These calculated values have been blurred a little, so none is exact

polar orthorhombic hafnium dioxide (space group Pca2$_1$, no. 29), Mg–N defect pair ($\mathrm{Mg_{Hf}}$–$\mathrm{N_{O}}$); approximate HSE06; E$_{bind}$ (positive = bound) for ($\mathrm{Mg_{Hf}}$-$\mathrm{N_{O}}$)[2+] from $\mathrm{Mg_{Hf}}$[-] + $\mathrm{N_{O}}$[3+]: 3.39 eV
zinc-blende gallium(III) phosphide (space group F$\bar{4}$3m, no. 216), Mg–vacancy defect pair ($\mathrm{Mg_{Ga}}$–$\mathrm{Va_{Ga}}$); approximate HSE06 (remark: Mg_Ga–v_Ga can rearrange into a lower defect; v_Ga can rearrange into a lower defect); E$_{bind}$ (positive = bound) for ($\mathrm{Mg_{Ga}}$-$\mathrm{Va_{Ga}}$)[4-] from $\mathrm{Mg_{Ga}}$[-] + $\mathrm{Va_{Ga}}$[3-]: -1.05 eV
h-boron nitride, O–vacancy defect pair ($\mathrm{O_{N}}$–$\mathrm{Va_{N}}$); approximate HSE06 (remark: O_N–v_N can rearrange into a lower defect); E$_{bind}$ (positive = bound) for ($\mathrm{O_{N}}$-$\mathrm{Va_{N}}$)[2+] from $\mathrm{O_{N}}$[+] + $\mathrm{Va_{N}}$[+]: -1.13 eV
β-trisilicon tetranitride (space group P6$_3$/m, no. 176), C–C defect pair ($\mathrm{C_{Si}}$–$\mathrm{C_{Si}}$); approximate HSE06; E$_{bind}$ (positive = bound) for ($\mathrm{C_{Si}}$-$\mathrm{C_{Si}}$)[2-] from $\mathrm{C_{Si}}$[2-] + $\mathrm{C_{Si}}$[0]: 1.78 eV
alpha-quartz silicon dioxide, B–N defect pair ($\mathrm{B_{Si}}$–$\mathrm{N_{O}}$); approximate HSE06; E$_{bind}$ (positive = bound) for n-type limit, E$_F$ = E$_c$: -1.83 eV
CuAu-I ordered InGaAs$_2$, Sn–vacancy defect pair ($\mathrm{Sn_{In}}$–$\mathrm{Va_{In}}$), compositionally ordered alloy; approximate HSE06 (remark: Sn_In–v_In can rearrange into a lower defect; v_In can rearrange into a lower defect); E$_{bind}$ (positive = bound) for n-type limit, E$_F$ = E$_c$: 0.43 eV
sapphire (aluminium oxide), F–La defect pair ($\mathrm{F_{O}}$–$\mathrm{La_{Al}}$); approximate HSE06 (remark: some electrons of F_O–La_Al(-2) may be the host's own); E$_{bind}$ (positive = bound) for ($\mathrm{F_{O}}$-$\mathrm{La_{Al}}$)[2-] from $\mathrm{F_{O}}$[-] + $\mathrm{La_{Al}}$[0] + e⁻: 2.36 eV
zinc-blende SiGe (space group F$\bar{4}$3m, no. 216), Ga–P defect pair ($\mathrm{Ga_{Si}}$–$\mathrm{P_{Ge}}$), compositionally ordered alloy; approximate HSE06; E$_{bind}$ (positive = bound) for neutral pair from neutral constituents: 1.4 eV
hexagonal gallium(III) nitride, In–Be defect pair ($\mathrm{In_{Ga}}$–$\mathrm{Be_{i}}$); approximate HSE06; E$_{bind}$ (positive = bound) for p-type limit, E$_F$ = E$_v$: 0.25 eV
4H-carborundum (space group P6$_3$mc, no. 186), Sc–Si defect pair ($\mathrm{Sc_{Si}}$–$\mathrm{Si_{C}}$); approximate HSE06; E$_{bind}$ (positive = bound) for ($\mathrm{Sc_{Si}}$-$\mathrm{Si_{C}}$)[3+] from $\mathrm{Sc_{Si}}$[0] + $\mathrm{Si_{C}}$[+] + 2 h⁺: 2.92 eV
β-Ga2O3 (space group C2/m), C on O's site next to Zn on Ga's site; approximate HSE06; E$_{bind}$ (positive = bound) for ($\mathrm{C_{O}}$-$\mathrm{Zn_{Ga}}$)[3+] from $\mathrm{C_{O}}$[4+] + $\mathrm{Zn_{Ga}}$[-]: 2.94 eV
cubic diamond (carbon), Ge–H defect pair ($\mathrm{Ge_{C}}$–$\mathrm{H_{i}}$); approximate HSE06; E$_{bind}$ (positive = bound) for ($\mathrm{Ge_{C}}$-$\mathrm{H_{i}}$)[+] from $\mathrm{Ge_{C}}$[0] + $\mathrm{H_{i}}$[+]: 0.19 eV